Surrogate-model predictions

hexagonal Ta4AlC3(0001) on top of C15 YPt2(100); surrogate r2SCAN+rVV10; ideal work of separation: 4.1 J/m2
zircon-type GdVO4(110) on top of hexagonal Sc2O2S(0001); surrogate r2SCAN+rVV10; ideal work of separation: 1.1 J/m2
tetragonal BaHI(001) on top of monoclinic TiS3(10-1); surrogate r2SCAN+rVV10; ideal work of separation: 0.2 J/m2
CsCl-type TmTl(111) on top of MoSi2-type TaNi2(110); surrogate r2SCAN+rVV10; ideal work of separation: 3 J/m2
cubic FeCo(110) on top of wurtz-stannite Cu2MgSiS4(010); surrogate r2SCAN+rVV10 (remark: this method failed a lab check: work of separation); ideal work of separation: 1.6 J/m2
cubic BP(110) on top of hexagonal BaAgP(0001); surrogate r2SCAN+rVV10; ideal work of separation: 0.8 J/m2
tetragonal Pd4S(001) on top of hexagonal Li3P(0001); surrogate r2SCAN+rVV10 (remark: this method failed a lab check: work of separation); ideal work of separation: 2.1 J/m2
cubic LaS(100) on top of orthorhombic OsAs2(101); surrogate r2SCAN+rVV10 (remark: this method failed a lab check: work of separation); ideal work of separation: 1.9 J/m2
tetragonal CrO2(100) on top of cubic Pd13Te3(100); surrogate r2SCAN+rVV10; ideal work of separation: 1.6 J/m2
orthorhombic Pd2B(010) on top of cubic GaN(110); surrogate r2SCAN+rVV10 (remark: this method failed a lab check: work of separation); ideal work of separation: 2.5 J/m2
tetragonal CoPt(001) on top of tetragonal Zr5Te4(110); surrogate r2SCAN+rVV10; ideal work of separation: 2.2 J/m2
body-centered tetragonal In(110) on top of hexagonal C(0001); surrogate r2SCAN+rVV10; ideal work of separation: 0.3 J/m2
orthorhombic Ag2BaSnSe4(001) on top of tetragonal SrWO4(101); surrogate r2SCAN+rVV10; ideal work of separation: 0.4 J/m2
orthorhombic CaAg(010) on top of trigonal La2O3(01-11); surrogate r2SCAN+rVV10 (remark: this method failed a lab check: work of separation); ideal work of separation: 0.9 J/m2
Pm-3n Nb3Te(111) on C2/m TaTe2(20-1); surrogate r2SCAN+rVV10; ideal work of separation: 2 J/m2
TaN(10-10) [P-6m2] on top of trigonal Ti2O(0001); surrogate r2SCAN+rVV10; ideal work of separation: 4.7 J/m2